hexagonal HfRuRhF₁₄ (space group P6̄m2) by ML-r2SCAN+rVV10 → lead of parallel spins over the best other order -2 meV per magnetic atom
tetragonal TaCuZn (space group I4mm) by ML-r2SCAN → lead of parallel spins over the best other order 4 meV per magnetic atom
orthorhombic CaNiGa₄ (space group Cmcm) by ML-r2SCAN → lead of parallel spins over the best other order -3 meV per magnetic atom
orthorhombic MnAs₄O₁₂ (space group Pbcn) by ML-r2SCAN+U → lead of parallel spins over the best other order -1 meV per magnetic atom